Estimates, from a fitted model

For each compound: ML-estimated elastic constant c11 [gigapascals]; ML-estimated thermal conductivity [W/(m K)]
F2 = 6.3 2.3
F8 Li1 Re1 = 32.7 1.5
C1 Gd1 Ni2 O2 = 262 10
Mg0.97Mn0.03O2H2 = 158 14
Br5 Sb1 = 11.4 0.79
TmSb12Ru4 = 177 2.2
Cu1 F1 I1 = 49.3 1.8
Ir<sub>0.2</sub>Fe<sub>0.8</sub> (space group Fm-3m) = 219 29
MoNbV<sub>0.98</sub>Mn<sub>0.02</sub> (space group Im-3m) = 332 48
As1 Ge2 S7 Tl3 = 41.9 0.54
MnSiNi2 (space group Fm-3m) = 178 27
Si3 Zr1 (space group I4/mmm) = 232 32
Cu1 Ir1 O3 = 324 9
Al2 Cu2 Pt1 Yb2 = 143 22
Co1 Cu1 Fe1 = 208 69
Cr1 Ge1 Pd1 = 171 4.9